Machine-learning estimates, not calculations

According to surrogate hybrid DFT (HSE06), N on O's site next to Si on O's site in monoclinic ZrO2 (P21/c) has an association energy ((N_O-Si_O)^{+} from N_O^{-} + Si_O^{2+}, positive if bound) of 2.21 eV.
At the estimated hybrid DFT (HSE06) level, F on S's site next to Na on Mo's site in 2H-MoS2 (P63/mmc) shows an association energy ((F_S-Na_Mo)^{-} from F_S^{0} + Na_Mo^{-}, positive if bound) of 2.34 eV.
At the ML-hybrid DFT (HSE06) level, nickel in an interstitial position paired with titanium-site niobium in rutile (TiO2) shows an association energy (neutral defects, positive if bound) of 0.12 eV.
At the ML-estimated hybrid DFT (HSE06) level, a native oxygen interstitial paired with gallium-site lithium in beta-Ga2O3 shows an association energy (neutral defects, positive if bound) of 2.1 eV.
At the surrogate hybrid DFT (HSE06) level, interstitial C next to interstitial Li in diamond cubic Si (Fd-3m) shows an association energy ((C_i-Li_i)^{-} from C_i^{-} + Li_i^{+} + e⁻, positive if bound) of 1.3 eV.
At the ML-predicted hybrid DFT (HSE06) level, oxygen-site nitrogen paired with aluminum-site iron in corundum (Al2O3) shows an association energy ((Fe_Al-N_O)^{3-} from Fe_Al^{2-} + N_O^{-}, positive if bound) of -1.04 eV.
According to ML-estimated hybrid DFT (HSE06), chlorine in an interstitial position paired with boron at a substitutional site in Ge has an association energy (neutral defects, positive if bound) of 1.3 eV.
According to estimated hybrid DFT (HSE06), hafnium-site lanthanum paired with oxygen-site iodine in HfO2 (#29) has an association energy ((I_O-La_Hf)^{4+} from I_O^{3+} + La_Hf^{+}, positive if bound) of 1.22 eV.